Properties predicted by machine learning for real and hypothetical materials:

[ML-r2SCAN] FeRhAl (10-10) in P3m1: surface energy = 2.21 J/m2
[ML-r2SCAN] TbCo2Si2 in I4/mmm: phonon-limited resistivity at 300 K = 13.2 μΩ cm